About these data: all values are estimated by a machine-learned model of the named method and are neither calculated nor measured. Some random noise has been added.

Estimated stepwise interstitial binding energy for one Pd atom in an interstitial position attached to a vacancy decorated with two Sb on adjacent substitutional sites in Ge (remark: all defects neutral) (ML-HSE06): 2.5 eV.
The binding energy of the added interstitial obtained with ML-HSE06 for a cluster of three C substituted next to a vacancy in germanium after capturing interstitial Cu (remark: all defects neutral) is 3.6 eV.
The ML-HSE06 neutral binding energy (referenced to the two isolated neutral defects, positive if pairing is favoured) for Ge with substitutional Bi on the Ge site sitting right next to substitutional O on the Ge site is 1.4 eV.
For reference, the ML-HSE06 pair binding energy for the first-neighbour pair formed by substitutional Ni on the Ge site and substitutional Nb in germanium (remark: all defects neutral) is 1.59 eV.
The entry for a complex of substitutional Mo and the Au_i defect at nearest-neighbour separation in silicon records the ML-HSE06 pair binding strength (energy by which the neutral pair lies below its separate neutral constituents) as about 3.1 eV.
The ML-HSE06 complex binding energy (sum of the two neutral formation energies minus that of the neutral pair) for Ge (Fd-3m) with substitutional Mn sitting right next to an extra H atom between lattice sites is about 2.1 eV.
The pair binding energy (neutral charge states, negative if unbound) that ML-HSE06 assigns to substitutional Bi on the Si site in the first coordination shell of the O-on-Si substitution in SiGe, ordered as zinc blende (the real alloy is random) is 0.7 eV.
With ML-HSE06, the binding energy for the nearest-neighbour pair of substitutional S on the Ge site and substitutional Cr on the Ge site in Ge (remark: all defects neutral) is about 2.3 eV.
The ML-HSE06 result for the defect-defect binding energy of an interstitial C atom directly beside Mo on the Si sublattice in silicon (remark: all defects neutral) is 2.3 eV.
This section concerns a pair of adjacent defects in SiGe, ordered as zinc blende (the real alloy is random) comprising a single F atom replacing Si and Hf occupying one Si site, whose defect binding energy (pair and separate parts all uncharged, positive means bound) in ML-HSE06 is 1.67 eV.
The ML-HSE06 number for the defect-pair binding energy of Bi on a host lattice site in the first coordination shell of Cu at a site normally held by Ge in Ge (Fd-3m) (remark: all defects neutral) is 1.7 eV.
In ML-HSE06, the interstitial binding energy (relative to the existing neutral cluster and a distant neutral interstitial, positive if bound) associated with a vacancy whose nearest neighbours include one Sn in Si after capturing interstitial Sc is 2.8 eV.
The binding energy (energy released when two neutral defects form a neutral pair) obtained with ML-HSE06 for the 1NN complex of vanadium on a host lattice site with an extra Co atom between lattice sites in Si (Fd-3m) is 1.5 eV.
